Formula & Space group & Case & Method & Remark & Result \\
\hline
Ta(110)/ScPO$_4$(100) & - & - & ML-r2SCAN+rVV10 with HSE06 band edges & - & electron barrier 1.90 eV \\
Y$_3$Al/a-SiO$_2$ & - & - & ML-DFT (r2SCAN) & a learned potential made the glass; this method failed a lab check & effective work function 3.25 eV \\
amorphous Sn$_{28.8}$In$_{3.4}$Ga$_{2.1}$O$_{65.8}$ & - & - & ML-r2SCAN+rVV10 & a learned potential made the glass & formation energy -1.75 eV/atom \\
amorphous Y$_{26.4}$Zr$_{8.3}$Si$_3$O$_{62.3}$ & - & - & ML-DFT (r2SCAN) & a learned potential made the glass & static dielectric constant 18.7 \\
sodium octafluoroprotactinate & I4/mmm & - & ML-DFT (r2SCAN) & - & bulk modulus 54 GPa \\
Sr$_2$O$_2$F$_2$ & C2/m & K dopant on a Sr site & an ML model of the study of a defect (r2SCAN+rVV10, against HSE06's band edges, with one trapped carrier's self-interaction removed) & further charges may be stable & defect's formation energy in mid-gap, under the growth that favours it -0.63 eV \\
Ga2Si4O11 & P1 & (10-1) surface & ML-DFT (r2SCAN) & - & ionization energy 7.66 eV \\
Cs$_5$GeP$_3$(001) surface & Pnma & from the bulk band edges & ML-hybrid DFT (HSE06) & - & ionization energy 2.03 eV \\
NpSc$_2$Na$_3$Se$_6$ & C2/m & - & ML-r2SCAN+rVV10 & - & mean electron mass 0.67 m_e \\
Bi$_2$Sc(115) surface & Fddd & - & ML-BEEF-vdW, on RPBE's structures & - & adsorption energy of CO by BEEF-vdW -0.88 eV \\
Sn$_3$Co$_3$Li$_4$Sb$_2$O$_{16}$ & Cm & - & ML-r2SCAN+U & - & energy of formation -1.84 eV/atom \\
NbScDy$_2$O$_7$ & P$\bar{1}$ & - & ML-hybrid DFT (HSE06) & - & electronic permittivity 4.37 \\
HfRh on BP(001) & - & - & ML-DFT (r2SCAN) & - & interface energy 0.67 J/m² \\
Ba0.5Ca0.5Zr0.5Hf0.5O3/KTaO3 on KTaO3(001) & - & - & an ML model of a dielectric-dependent hybrid with spin–orbit coupling & this method failed a lab check & hole barrier from the first layer into the second -0.17 eV \\
Sn$_2$MnRa$_2$O$_8$ & C2/m & - & ML-r2SCAN+U and HSE06 & - & static permittivity 11.6 \\
V$_2$GdCs$_3$O$_8$ & P$\bar{3}$m1 & - & ML-hybrid DFT (HSE06) & - & static permittivity 12.5 \\
Al$_2$PdGa$_2$CrTi$_2$ & C2/m & - & ML-DFT (r2SCAN) & - & shear modulus 66 GPa \\
Cs$_2$SiSe$_{10}$S$_{10}$ & P$\bar{1}$ & temperature: 300 & ML-DFT (r2SCAN) & - & mean lattice thermal conductivity with one isotope of each element at 300 K by the Boltzmann equation in r2SCAN 0.34 W/(m K) \\
GaAlO3 & R32 & Ir on Ga's site & ML-r2SCAN with HSE06 band edges & further charges may be stable & transition level above valence band (+1/0) 2.79 eV \\
AgIrSc$_2$C & Amm2 & - & ML-DFT (r2SCAN) & - & plasma frequency 3.40 eV \\
Pnma YCrO3(100) on Amm2 BaTiO3(010) & - & - & ML-r2SCAN+rVV10 with HSE06 band edges & - & valence offset (film less substrate) 0.84 eV \\
Ag2MnBi2(SiO4)3 & C2/c & - & ML-r2SCAN+U & - & predicted band gap 0.81 eV \\
ordered ZnSe$_{0.875}$S$_{0.125}$ & F$\bar{4}$3m & Gd dopant on a Se site, in the growth that favours it most & ML-r2SCAN with HSE06 band edges & further charges may be stable & formation energy with Fermi level in mid gap 2.90 eV \\
1L PdSe$_2$ on a Cr(110) electrode & - & - & ML-r2SCAN+rVV10 with HSE06 band edges & this method failed a lab check & electron barrier 1.14 eV \\